Machine-learning estimates, not calculations

1. P63/mmc WS2(0001) on P63mc InN(11-20): ML-estimated r2SCAN+rVV10 work of separation 0.42 J/m²
2. Fm-3m Pt(110) on P63/mmc Mg(0001): ML-estimated r2SCAN+rVV10 work of separation 4.3 J/m²
3. PtSi(100) (Pnma) on a TaN(10-10) (P-6m2) substrate: ML-estimated r2SCAN+rVV10 work of separation 1.89 J/m²
4. NbPd<sub>3</sub>(101) (I4/mmm) on a Ti<sub>5</sub>Al<sub>2</sub>C<sub>3</sub>(0001) (R-3m) substrate: ML-estimated r2SCAN+rVV10 work of separation 4.26 J/m²